{"compound": "F-43m InSb(110) on P-3m1 CaCd2Sb2(10-11)", "method": "ML-r²SCAN+rVV10", "remark": "this method failed a lab check", "work of separation (WoS) [J/m²]": 0.47}
{"compound": "(0001)-oriented Co16Si15P surface", "space_group": "R3", "method": "ML-RPBE", "RPBE adsorption energy of N [eV]": 0.14}
{"compound": "Ca(111)/TiSi2(111) (C49 structure) interface", "method": "ML-r²SCAN+rVV10", "remark": "this method failed a lab check", "interfacial cleavage energy [J/m²]": 2.00}
{"compound": "(0001)-oriented Gd3PSe4 surface", "space_group": "P-3m1", "system": "from the bulk band edges", "method": "ML-r2SCAN meta-GGA", "IP [eV]": 6.16}
{"compound": "PbTiO3/Ba0.5Sr0.5Sn0.75Ge0.25O3 on GdScO3(001)", "method": "an ML model of a dielectric-dependent hybrid + SOC", "remark": "this method failed a lab check", "barrier height for electrons going from PbTiO3 to Ba0.5Sr0.5Sn0.75Ge0.25O3 [eV]": -0.56}
{"compound": "Pt7Ti3", "space_group": "C2/m", "method": "ML-r2SCAN meta-GGA", "free-carrier plasma frequency [eV]": 2.37}
{"compound": "crystalline MoScN2/a-ZrO2 interface", "method": "ML-r2SCAN meta-GGA", "remark": "a learned potential made the glass; this method failed a lab check", "Φm,eff [eV]": 3.66}
{"compound": "PdGd", "space_group": "Pm-3m", "method": "ML-r2SCAN meta-GGA", "ΔEf [eV/atom]": -0.82}
{"compound": "Pd21Ni2Fe", "space_group": "Cmmm", "method": "ML-r2SCAN meta-GGA", "estimated Eg [eV]": 0.00}
{"compound": "Bi5Ba4As2", "space_group": "P2/m", "method": "ML-r²SCAN+rVV10", "free-carrier plasma frequency [eV]": 3.39}
{"compound": "Au2Mg7Te2", "space_group": "Imm2", "method": "ML-r2SCAN meta-GGA", "modulus of rigidity (G) [GPa]": 18.8}
{"compound": "Pt3Sb2", "space_group": "Cm", "method": "ML-r2SCAN meta-GGA", "remark": "without LO-TO splitting", "maximum zone-center phonon frequency (no LO-TO splitting) [1/cm]": 189}